Surrogate-model predictions

a TaRu(111)/Pt3Ge2(100) junction was studied in ML-estimated r²SCAN+rVV10, where its ideal work of separation equals 4.36 J m⁻².
a scandium monoselenide (100)/perovskite calcium stannate (010) junction was studied in ML-estimated r²SCAN+rVV10 (remark: this method failed a lab check: work of separation), where its ideal work of separation equals 2.63 J m⁻².
an Ag2BaGeS4(001)/cadmium telluride (100) junction was studied in ML-estimated r²SCAN+rVV10, where its ideal work of separation equals 0.68 J m⁻².
Within ML-estimated r²SCAN+rVV10, Im-3m Na(100) on P4/mmm BaNb4O6(001) is found to have an ideal work of separation of 1.35 J m⁻².